| compound | functional | grain-boundary segregation free energy ΔG_seg [eV] |
|---|---|---|
| niobium in tungsten at 650 K | ML-r2SCAN meta-GGA | -0.32 |